Neural-network predictions for known or invented materials (not calculations):

We ran ML-r²SCAN on Zr<sub>3</sub>Mo(PO<sub>4</sub>)<sub>6</sub> [R3] (evaluated at temperature T = 300 K) and found that its heat-capacity-weighted anharmonic phonon linewidth as a percentage of frequency is 6.0. We ran ML-r2SCAN+rVV10 on P4H8N4 [P21/c] and found that its hole effective mass along the c axis is 1.5 m_e. We ran ML-r2SCAN with spin–orbit coupling on B<sub>7</sub>H<sub>6</sub>N<sub>2</sub>S [P2<sub>1</sub>/m] and found that its valence-band spin splitting is 0.0 meV. When SrPdP [P222<sub>1</sub>] is calculated with ML-r²SCAN, the F<sub>vib</sub>(298 K) is -28 meV/atom. We ran ML-r2SCAN+U on Mg<sub>3</sub>CoScO<sub>6</sub> [R-3c] (evaluated at temperature T = 300 K) and found that its κ<sub>ph</sub> ∥ c is 17 W/m·K. We ran ML-r²SCAN on TbSc<sub>3</sub>Ga<sub>3</sub>NiAgPt [P4mm] and found that its hyperbolic window width is 0.00 eV. We ran ML-r2SCAN+rVV10 on K<sub>6</sub>MoW<sub>2</sub>S<sub>12</sub> [P-1] and found that its average sound velocity is 1.9 km/s. When FeY<sub>3</sub>O<sub>6</sub> [R3] is calculated with ML-r2SCAN+U, the saturation magnetization is 0.02 T. We ran ML-r²SCAN on SrMg9Al3 [C2/m] and found that its root-mean-square Fermi velocity is 7.2 ×10⁵ m/s. When P63/mcm Y5Si3(10-10) on Pmmn Cu3Ge(001) is calculated with ML-r2SCAN+rVV10, the CPD is -1.6 eV. When AlPd<sub>2</sub>Te<sub>6</sub> [P-31m] is calculated with ML-r2SCAN+rVV10, the average sound velocity is 2.0 km/s. We ran ML-r²SCAN on RbGaO<sub>2</sub> [Pna2<sub>1</sub>] and found that its square of the largest thickness-shear coupling factor k is 6 %. When SrMnNiAs<sub>2</sub> [I-4m2] is calculated with ML-r²SCAN (remark: probably metallic, and in good metals electrons carry most of the heat), the minimum lattice contribution to the thermal conductivity is 0.65 W/m·K. We ran ML-r²SCAN on Sc<sub>2</sub>BaS [Cmcm] and found that its DOS at E<sub>F</sub> is 0.69 per eV per atom. We ran ML-r2SCAN+rVV10 on Hg3Se2S [Cc] and found that its imaginary part of the interband dielectric function at 0.75 eV is 4.0. We ran ML-r2SCAN+U on CuCo<sub>2</sub>Te<sub>2</sub>O<sub>10</sub> [P-1] and found that its magnon bandwidth is 22 meV. We ran ML-r²SCAN on GaCAl<sub>4</sub> [Cmcm] and found that its bulk modulus is 101 GPa. When La<sub>8</sub>Ag<sub>2</sub>Zn [C2/m] is calculated with ML-r²SCAN, the stiffness coefficient c<sub>33</sub> is 52 GPa. We ran ML-r2SCAN+U on Fe<sub>7</sub>NiMo<sub>16</sub>O<sub>32</sub> [C2] and found that its saturation magnetization is 0.04 T. We ran ML-r2SCAN+rVV10 on Ga5TeSe4I2Cl3 [P1] and found that its splitting of the top two valence bands is 0.05 eV. When WSi4 [I4/m] is calculated with ML-r²SCAN, the reflectivity at the dip is 45 %. When LaBe<sub>5</sub>Ni<sub>3</sub> [P4/mmm] is calculated with ML-r²SCAN, the spin polarization ratio at the Fermi level is 4 %. When Sr<sub>3</sub>Fe [Pnma] is calculated with ML-r²SCAN, the mean atomic volume is 41 Å3/atom. When InGaAl2S6 [C2/c] is calculated with ML-r2SCAN+rVV10, the stiffness coefficient c<sub>33</sub> is 100 GPa.